# A fitted model's guesses for possibly hypothetical materials

compound, functional, remark, W_sep [J/m2]
CaHCl (2L), ML-r2SCAN+rVV10, this method failed a lab check, 0.36